A Mg-on-La substitution in CdLaCsTe₃ (Cmcm) was studied in an ML model of the study of a defect (r²SCAN, against HSE06's band edges, with one trapped carrier's self-interaction removed) (remark: further charges may be stable), where its formation energy of the defect with the Fermi level at mid-gap, under growth conditions that favour it equals 0.32 eV. Mo₂AlN₅ (P3m1) was studied in ML-r²SCAN, where its bulk elastic modulus equals 260 GPa. AlSi₄Ge₄As (Cmce) (evaluated at temperature T = 300 K) was studied in ML-r²SCAN+rVV10, where its κL (isotopically pure) equals 49 W/mK. Within ML-r²SCAN+U, VFeAsO₆ (P1) (evaluated at temperature T = 300 K) is found to have a κL (isotopically pure) of 8.2 W/mK. Within ML-r²SCAN, Au₃Mo on an amorphous Al₂O₃ substrate (remark: a learned potential made the glass; this method failed a lab check) is found to have an EWF of 4.75 eV. Within ML-r²SCAN, a-Ta₄₄Ti₁₈N₃₈ (remark: a learned potential made the glass; the modulus is about 15% above a fully relaxed glass's) is found to have an elastic modulus of 224 GPa. Within an ML model of the study of adsorption in HSE06 (starting from r²SCAN's structures), the (01-15) surface of PrBiO3 (R-3m) is found to have a HSE06 adsorption energy of OH of 1.17 eV. Ti2TaIr2CuAl2 (P-4m2) was studied in ML-r²SCAN, where its predicted band-gap energy equals 0.00 eV.